# Learned estimates of DFT results for real and hypothetical materials (not calculations)

When Ni3Pt2H [R3m] is calculated with ML-r²SCAN, the plasma energy is 5.78 eV.
We ran ML-r2SCAN+rVV10 on SrZnSb₄ [Pm, no. 6] and found that its plasma energy is 1.37 eV.
We ran ML-r²SCAN on Mg₈Al₁₅B₁₈ [Cmmm, no. 65] and found that its plasma energy is 4.08 eV.
We ran ML-r²SCAN on Lu2ScAl3Pd3Ru3 [P1] and found that its plasma energy is 3.19 eV.
When ordered La₃In₁.₅Al₀.₅ [P2₁/m, no. 11] is calculated with ML-r²SCAN, the plasma energy is 1.45 eV.
We ran ML-r2SCAN+rVV10 on Li₃La₄Sn₁₅Se₁₆ [P2/c, no. 13] and found that its plasma energy is 1.92 eV.
When Hf₇GeAsS₂ [Imm2, no. 44] is calculated with ML-r²SCAN, the plasma energy is 2.67 eV.
We ran ML-r²SCAN on Sr₆La₆AlGa₅ [Imm2, no. 44] and found that its plasma energy is 1.29 eV.